Surrogate-model predictions

Calculations on a pair made of an oxygen atom occupying a carbon lattice site and interstitial potassium (O<sub>C</sub>–K<sub>i</sub>) in 4H-SiC with surrogate HSE06 yield a pair binding energy for neutral defects (positive = bound) of 1.03 eV.
Calculations on interstitial Cu next to interstitial N in diamond cubic Si in Fd-3m with ML-predicted HSE06 yield a pair binding energy for Fermi energy at the valence band edge (positive = bound) of 0.27 eV.
With ML-HSE06, we obtain for interstitial Na next to interstitial Ni in monoclinic HfO2 in P21/c a pair binding energy for neutral defects (positive = bound) of 0.66 eV.
Calculations on H<sub>i</sub> migration in rutile GeO<sub>2</sub> (charge state -1) with ML-estimated r2SCAN yield a migration barrier of 0.79 eV.
Calculations on a pair made of a boron atom occupying a silicon lattice site and a niobium atom occupying a silicon lattice site (B<sub>Si</sub>–Nb<sub>Si</sub>) in beta-Si<sub>3</sub>N<sub>4</sub> in #176 with ML-HSE06 yield a pair binding energy for neutral defects (positive = bound) of 3.28 eV.
With ML-predicted HSE06, we obtain for a pair made of an iron atom occupying a gallium lattice site and a sodium atom occupying a gallium lattice site (Fe<sub>Ga</sub>–Na<sub>Ga</sub>) in wurtzite GaN (remark: shallow levels aren't counted) a (1−/2−) level relative to the valence band maximum of 1.32 eV.
Calculations on Hf migration by the interstitial mechanism in AlN in P63mc (wurtzite, charge +4) with estimated HSE06 yield a migration barrier of 1.95 eV.
With surrogate HSE06, we obtain for a pair made of antisite gallium on the arsenic sublattice and a molybdenum atom occupying a gallium lattice site (Ga<sub>As</sub>–Mo<sub>Ga</sub>) in cubic GaAs a pair binding energy for (Ga<sub>As</sub>-Mo<sub>Ga</sub>)<sup>0</sup> from Ga<sub>As</sub><sup>1-</sup> + Mo<sub>Ga</sub><sup>1+</sup> (positive = bound) of 1.55 eV.
With estimated HSE06, we obtain for a pair made of a hafnium atom occupying an indium lattice site and a rhenium atom occupying an indium lattice site (Hf<sub>In</sub>–Re<sub>In</sub>) in bixbyite In<sub>2</sub>O<sub>3</sub> in #206 (remark: shallow levels aren't counted) a (5+/4+) level relative to the valence band maximum of 0.95 eV.
With surrogate HSE06, we obtain for a pair made of antisite aluminum on the oxygen sublattice and an arsenic atom occupying an aluminum lattice site (Al<sub>O</sub>–As<sub>Al</sub>) in alpha-Al<sub>2</sub>O<sub>3</sub> in #167 (remark: shallow levels aren't counted) a (3+/2+) level's depth below the conduction band minimum of 5.03 eV.
Calculations on C on Zn's site next to interstitial Zn in zinc-blende ZnS in F-43m with surrogate HSE06 yield a pair binding energy for (C<sub>Zn</sub>-Zn<sub>i</sub>)<sup>4+</sup> from C<sub>Zn</sub><sup>2+</sup> + Zn<sub>i</sub><sup>2+</sup> (positive = bound) of -0.97 eV.
With ML-estimated HSE06, we obtain for a pair made of a phosphorus atom occupying a selenium lattice site and a sulfur atom occupying a selenium lattice site (P<sub>Se</sub>–S<sub>Se</sub>) in 2H-WSe<sub>2</sub> a pair binding energy for Fermi energy at the valence band edge (positive = bound) of -0.02 eV.
Calculations on a pair made of a titanium atom occupying a zirconium lattice site and an oxygen vacancy (Ti<sub>Zr</sub>–V<sub>O</sub>) in ZrSiO<sub>4</sub> in #141 with ML-HSE06 yield a pair binding energy for (Ti<sub>Zr</sub>-V<sub>O</sub>)<sup>3-</sup> from Ti<sub>Zr</sub><sup>1-</sup> + V<sub>O</sub><sup>2-</sup> (positive = bound) of 0.06 eV.
Calculations on a pair made of a carbon atom occupying a sulfur lattice site and interstitial lithium (C<sub>S</sub>–Li<sub>i</sub>) in 2H-MoS<sub>2</sub> with ML-estimated HSE06 (remark: shallow levels aren't counted) yield a (1+/0) level relative to the valence band maximum of 0.17 eV.
With ML-estimated HSE06, we obtain for a pair made of interstitial potassium and interstitial sodium (K<sub>i</sub>–Na<sub>i</sub>) in α-quartz SiO<sub>2</sub> (remark: shallow levels aren't counted) a (2+/0) level's depth below the conduction band minimum of 2.65 eV.
With ML-HSE06, we obtain for a pair made of interstitial iron and interstitial vanadium in zincblende ZnTe a pair binding energy for Fermi energy at mid-gap (positive = bound) of 0.42 eV.
Calculations on a pair made of an arsenic atom occupying an oxygen lattice site and a cadmium atom occupying a magnesium lattice site (As<sub>O</sub>–Cd<sub>Mg</sub>) in periclase (MgO) with ML-predicted HSE06 (remark: shallow levels aren't counted) yield a (1+/0) level's depth below the conduction band minimum of 4.4 eV.
Calculations on a pair made of an arsenic atom occupying an yttrium lattice site and a tantalum atom occupying an yttrium lattice site (As<sub>Y</sub>–Ta<sub>Y</sub>) in cubic Y<sub>2</sub>O<sub>3</sub> in #206 with estimated HSE06 (remark: shallow levels aren't counted) yield a (2−/3−) level relative to the valence band maximum of 5.39 eV.
With ML-predicted r2SCAN, we obtain for Sn<sub>i</sub> migration in zincblende GaSb (charge state -2) a migration barrier of 1.02 eV.
With ML-HSE06, we obtain for a pair made of a fluorine atom occupying a silicon lattice site and a ruthenium atom occupying a silicon lattice site (F<sub>Si</sub>–Ru<sub>Si</sub>) in zincblende Si<sub>0.5</sub>Ge<sub>0.5</sub> in #216 (compositionally ordered alloy) (remark: shallow levels aren't counted) a (1+/0) level relative to the valence band maximum of 0.61 eV.
With surrogate HSE06, we obtain for a pair made of a strontium atom occupying a zirconium lattice site and interstitial chromium (Sr<sub>Zr</sub>–Cr<sub>i</sub>) in m-ZrO<sub>2</sub> a pair binding energy for Fermi energy at mid-gap (positive = bound) of 1.25 eV.
Calculations on I<sub>i</sub> migration in diamond-cubic C (charge state +1) with estimated r2SCAN yield a migration barrier of 6.31 eV.
With ML-predicted HSE06, we obtain for interstitial Li next to interstitial N in β-Ga2O3 in C2/m a pair binding energy for (Li<sub>i</sub>-N<sub>i</sub>)<sup>2+</sup> from Li<sub>i</sub><sup>1+</sup> + N<sub>i</sub><sup>1+</sup> (positive = bound) of -0.11 eV.
With ML-estimated HSE06, we obtain for a pair made of a lithium atom occupying a lanthanum lattice site and a tantalum atom occupying a lanthanum lattice site (Li<sub>La</sub>–Ta<sub>La</sub>) in hexagonal La<sub>2</sub>O<sub>3</sub> in #164 (remark: shallow levels aren't counted) a (1−/2−) level relative to the valence band maximum of 4.65 eV.
With estimated HSE06, we obtain for I on O's site next to interstitial vanadium (V, which isn't a vacancy) in cubic Sc2O3 in Ia-3 (remark: shallow levels aren't counted) a (6+/4+) level relative to the valence band maximum of 0.06 eV.
Calculations on a pair made of a fluorine atom occupying an oxygen lattice site and a lanthanum atom occupying a gallium lattice site (F<sub>O</sub>–La<sub>Ga</sub>) in InGaZnO<sub>4</sub> (indium gallium zinc oxide) in #10 (compositionally ordered alloy) with ML-HSE06 yield a pair binding energy for neutral defects (positive = bound) of 0.35 eV.
Calculations on Si<sub>i</sub> migration in diamond-cubic Ge (charge state +2) with surrogate r2SCAN yield a migration barrier of 1.04 eV.
With estimated HSE06, we obtain for a pair made of a carbon atom occupying a silicon lattice site and a lithium atom occupying a silicon lattice site (C<sub>Si</sub>–Li<sub>Si</sub>) in sinoite (Si<sub>2</sub>N<sub>2</sub>O) a pair binding energy for neutral defects (positive = bound) of 1.37 eV.
Calculations on Na on Sr's site next to interstitial Fe in tetragonal SrTiO3 in I4/mcm with estimated HSE06 yield a pair binding energy for Fermi energy at the conduction band edge (positive = bound) of 0.1 eV.
With estimated r2SCAN, we obtain for Ge<sub>i</sub> migration in cuprite Cu<sub>2</sub>O (charge state +2) a migration barrier of 0.69 eV.
Calculations on a pair made of a nitrogen atom occupying an oxygen lattice site and a sodium atom occupying a zirconium lattice site (N<sub>O</sub>–Na<sub>Zr</sub>) in ordered Hf<sub>0.5</sub>Zr<sub>0.5</sub>O<sub>2</sub> in #7 (compositionally ordered alloy) with ML-estimated HSE06 yield a pair binding energy for Fermi energy at mid-gap (positive = bound) of -0.79 eV.
With ML-estimated HSE06, we obtain for As<sub>i</sub> migration in zincblende GaP (charge state +2) a migration barrier of 1.06 eV.